Neural-network predictions for real and hypothetical materials (not first-principles results):

## Zn$_{0.5}$Cd$_{0.0625}$Mg$_{0.4375}$S$_{0.25}$Se$_{0.75}$/AlGaAs (62.5% Al) grown on GaAs(110)
ML-HSE06 + SOC results
remark: this method failed a lab check
electron barrier from the first layer into the second: 0.27 eV

## Al<sub>3</sub>Cu<sub>2</sub>Er [P6/mmm]
ML-DFT-r2SCAN results
remark: 4f levels left out
predicted band gap: 0.00 eV

## rhombohedral PbGe$_{2}$S$_{6}$ [No. 146]
ML-r²SCAN+rVV10 results
shear modulus: 12.9 GPa

## monoclinic K$_{2}$ThGe$_{2}$O$_{6}$ [No. 12], thorium-on-potassium antisite defect, in the growth that favours it most
ML-r²SCAN with HSE06 band edges results
remark: further charges may be stable
formation energy with Fermi level in mid gap: 2.10 eV

## hexagonal Hf [No. 194], Zn as a dilute alloying solute
ML-DFT-r2SCAN results
heat of solution from its element: 0.03 eV

## Sc4AsS3 [R-3m], neutral Sc vacancy, Sc-rich
ML-r²SCAN+rVV10 results
defect formation energy: 1.26 eV

## monoclinic Pr$_{4}$Ni$_{3}$C$_{5}$ [No. 12]
ML-DFT-r2SCAN results
bulk modulus: 108 GPa

## monoclinic RbBaInP$_{2}$ [No. 12]
ML-DFT-HSE06 results
predicted band gap: 1.43 eV

## orthorhombic ordered Al$_{0.125}$In$_{0.5}$Ga$_{0.375}$ [No. 47]
ML-DFT-PBEsol results
phonon-limited resistivity at 300 K: 10.3 μΩ cm

## BeO(10$\bar{1}$0)/cubic HfO$_{2}$(111) junction
ML-r²SCAN+rVV10 with HSE06 band edges results
valence offset (film less substrate): -0.40 eV

## monoclinic Li$_{4}$BiNiO$_{6}$ [No. 5]
ML-DFT-HSE06 results
predicted band gap: 2.28 eV

## cubic Cs$_{2}$ZrNp$_{2}$Cu$_{4}$S$_{9}$ [No. 198]
ML-r²SCAN+rVV10 results
mean electron mass: 7.3 m_e

## trigonal LiSmMoWO$_{8}$ [No. 156]
ML-DFT-r2SCAN results
hole mass: 4.8 m_e

## monoclinic NaBr·2H$_{2}$O (010) [No. 14], from the bulk band edges
ML-r²SCAN+rVV10 results
ionization energy: 6.73 eV

## SiNi12GeIr16 [P2/m]
ML-DFT-r2SCAN results
predicted band gap: 0.00 eV

## amorphous Hf2Y2O7 on Ge
ML-r²SCAN with hybrid band edges results
remark: a learned potential made the glass; this method failed a lab check
electron barrier: 2.72 eV